crystal  theory  remark  unrelaxed work of separation [J/m²]
largely disordered Re3Ca on amorphous HfO2  ML-r²SCAN  a learned potential made the glass  3.91